Estimates for ideal, clean interfaces

formula & method & remark & interfacial work of separation [J/m^2] \\
\hline
tantalum nitride (10$\bar{1}$0) [P$\bar{6}$2m]/tetragonal copper dialuminide (101) junction & estimated r2SCAN+rVV10 & - & 3.1 \\
monoclinic niobium diantimonide (20$\bar{1}$)/B2 YAg(110) junction & estimated r2SCAN+rVV10 & - & 2.3 \\
hexagonal titanium diboride (0001)/cubic Laves phase ZrW$_2$(111) junction & estimated r2SCAN+rVV10 & - & 7.6 \\
P4/mmm FeNi(001) on Pm-3m YbHg(100) & estimated r2SCAN+rVV10 & - & 2.6 \\
film of rhodium(111) on Mo-terminated trimolybdenum silicide (110) (A15 type) & estimated r2SCAN+rVV10 & this method has passed no lab check, and failed one on pairs that react & 5.2 \\
cubic Ni$_3$Ge(110)/tetragonal FeNi(101) junction & estimated r2SCAN+rVV10 & - & 4.3 \\
hexagonal scandium monotelluride (10$\bar{1}$1)/cubic vanadium nitride (100) junction & estimated r2SCAN+rVV10 & - & 1.5 \\
orthorhombic Ti$_9$Se$_2$(010)/trigonal Ge$_2$As$_2$Te$_5$(0001) junction & estimated r2SCAN+rVV10 & this method failed a lab check: work of separation & 1.3 \\
bcc molybdenum(111)/hexagonal titanium diboride (0001) junction & estimated r2SCAN+rVV10 & - & 4.9 \\
P63/mmc Co(10-10) on P-4m2 Ga2AsP(001) [zincblende (100)] & estimated r2SCAN+rVV10 & this method failed a lab check: work of separation & 2.2 \\
monoclinic tantalum triselenide (001)/tetragonal InGaSb$_2$(112) [zincblende (110)] junction & estimated r2SCAN+rVV10 & this method failed a lab check: work of separation & 0.4 \\
rhombohedral antimony(0001)/orthorhombic platinum silicide (011) junction & estimated r2SCAN+rVV10 & - & 0.8 \\
orthorhombic tin monosulfide (100)/cubic ScAuSn(110) junction & estimated r2SCAN+rVV10 & - & 1 \\
P-3m1 SiTe2(0001) on Pm-3n Mo3Ge(100) & estimated r2SCAN+rVV10 & - & 2.6 \\
P63/mmc Ti2GaC(0001) on I4/mcm Zr2Ni(101) & estimated r2SCAN+rVV10 & - & 3.7 \\
A15 Nb$_3$Au(111)/monoclinic Ba$_2$Bi$_2$O$_5$(100) junction & estimated r2SCAN+rVV10 & this method failed a lab check: work of separation & 1.9 \\